Estimates, from a fitted model

For each compound: ML-estimated Debye θ [kelvins]; ML-estimated melting point T_m [K]; ML-estimated bulk modulus K [GPa]; ML-estimated formation enthalpy [eV/atom]; ML-estimated thermal conductivity κ [W/(cm K)]
Nb2Pd3Se2: 217 1363 129 -0.58 0.0295
GdPd2: 233 1701 122 -0.9 0.168
NiSnAs2 [I-42d]: 267 918 81 -0.22 0.167
CoRuV0.3Fe0.7Si: 416 1604 239 -0.43 0.101
CuIr2Te3.9S0.1: 160 1232 83 -0.27 0.0342
NiSb0.6Si1.4: 391 1140 122 -0.27 0.327
Tb6Al4Rh13: 288 1731 145 -0.8 0.207
Mn0.1Ir1.9: 399 2486 340 -0.01 0.79
Sr2S13: 219 621 18.9 -0.64 0.0132
FeIrPb3O6: 228 1230 91 -1.2 0.0159
CaNi2Sb2: 255 1412 80 -0.57 0.303
Ga5Pt: 291 727 95 -0.34 0.232
Co11Ni14: 460 1613 189 -0.03 1.37
Hf2Si3: 437 2138 149 -0.71 0.183
LaNiSe2: 258 1579 71 -1.4 0.0130
Mg2.97Nd0.03Sb2: 226 1268 38.7 -0.50 0.0156